| Crystal | Space group | Theory | Result |
|---|---|---|---|
| S3Se2SiY6 | R-3m | ML-r²SCAN+rVV10 | incompressibility 87 GPa |
| AgNb4O32P8Rb3 | Cm | ML-HSE06 hybrid DFT | estimated E_gap 3.3 eV |